Estimates for ideal, clean interfaces

Crystal & Theory & Remark & Work of separation [J/m^2] \\
\hline
Y(0001) on Sc-ended ScB2(11−21) (aluminium diboride structure) & ML-predicted r²SCAN+rVV10 & this method has passed no lab check, and failed one on pairs that react & 2.13 \\
Fm-3m HfB12(100) on top of P-6m2 MoP(10-10) & ML-predicted r²SCAN+rVV10 & - & 2.8 \\
P4_2/mnm ZnF2(100) on top of F-43m InSb(110) & ML-predicted r²SCAN+rVV10 & - & 0.6 \\
P-6m2 LiPd(10-10) on P41212 TeO2(100) & ML-predicted r²SCAN+rVV10 & this method failed a lab check: work of separation & 1.96 \\
Rh(111)/ZrSi(210) (FeB structure) stack & ML-predicted r²SCAN+rVV10 & this method has passed no lab check, and failed one on pairs that react & 4.38 \\
Fm-3m Al(111) on Fm-3m Co2MnSn(111) & ML-predicted r²SCAN+rVV10 & - & 3.99 \\
Pm-3m LaCd(110) on top of Fd-3m YPt2(100) & ML-predicted r²SCAN+rVV10 & - & 2.64 \\
P6_3/mmc Cr2AlC(0001) on top of P6_222 NbGe2(10-10) & ML-predicted r²SCAN+rVV10 & - & 3.88 \\
Fm-3m La(100) on top of Cmcm ZrSi2(001) & ML-predicted r²SCAN+rVV10 & - & 2.6 \\
I-4 Ni3P(110) on R-3m KDyS2(10-14) & ML-predicted r²SCAN+rVV10 & this method failed a lab check: work of separation & 1.04 \\
Pm-3m LaMg(110) on top of Pm-3m SrHg(111) & ML-predicted r²SCAN+rVV10 & - & 1.36 \\
P21/c Co2Al9(001) on Imm2 Cu2GeTe3(010) & ML-predicted r²SCAN+rVV10 & - & 1.25 \\
Fm-3m Pd(100) on I-42m Cu2ZnGeSe4(101) & ML-predicted r²SCAN+rVV10 & this method failed a lab check: work of separation & 2.46 \\
Immm V3B4(001) on R-3m KTbS2(0001) & ML-predicted r²SCAN+rVV10 & this method failed a lab check: work of separation & 0.42 \\
P4/mmm PdHg(101) on top of P4_2/nmc ZrO2(101) & ML-predicted r²SCAN+rVV10 & this method failed a lab check: work of separation & 0.68 \\
P4_2/n Zr3Si(100) on top of P6_3mc GaN(11-20) & ML-predicted r²SCAN+rVV10 & this method failed a lab check: work of separation & 3.27 \\
Cc BiScO3(010) on top of Pnma CaSnO3(001) & ML-predicted r²SCAN+rVV10 & - & 2.79 \\
Pnma Cr3C2(001) on top of Pm-3m TbZn(110) & ML-predicted r²SCAN+rVV10 & - & 3.48 \\
Pm-3m SrTl(111) on top of P6/mmm YB2(10-11) & ML-predicted r²SCAN+rVV10 & - & 1.77 \\
Fddd TiSi2(010) on top of R-3m RbHoSe2(10-14) & ML-predicted r²SCAN+rVV10 & this method failed a lab check: work of separation & 0.74 \\
Im-3m Fe(110) on Pm-3m Ni3Si(100) & ML-predicted r²SCAN+rVV10 & - & 5.11 \\
P6_3mc MoN(11-20) on top of R-3 CaPtF6(01-12) & ML-predicted r²SCAN+rVV10 & this method failed a lab check: work of separation & 2.35 \\
P6222 NbGe2(10-10) on P4/mmm FePt(001) & ML-predicted r²SCAN+rVV10 & - & 3.93 \\
C2/m Pt3Si(11-1) on Pm-3m ThRh3(100) & ML-predicted r²SCAN+rVV10 & - & 3.96 \\
C2/c Ta6S(001) on top of C2/m TaSb2(001) & ML-predicted r²SCAN+rVV10 & - & 4.33 \\
Im-3m Ta(110) on Fm-3m PbS(100) & ML-predicted r²SCAN+rVV10 & this method failed a lab check: work of separation & 3.05 \\
Fd-3m LiZn(100) on Fm-3m YH2(111) & ML-predicted r²SCAN+rVV10 & - & 1.28 \\
Pm-3m YMg(110) on top of Cmcm VB(010) & ML-predicted r²SCAN+rVV10 & - & 3.21 \\
P21/c Pt5Se4(001) on I41/amd MoB(001) & ML-predicted r²SCAN+rVV10 & - & 2.03 \\
C2/c Ta6S(001) on top of P-3m1 MgBr2(0001) & ML-predicted r²SCAN+rVV10 & this method failed a lab check: work of separation & 0.41 \\
P4/mmm MnPd(110) on top of Fm-3m Cu(111) & ML-predicted r²SCAN+rVV10 & - & 3 \\
Pm-3n Cr3Si(110) on top of C2/c BiO2(100) & ML-predicted r²SCAN+rVV10 & this method failed a lab check: work of separation & 3.65 \\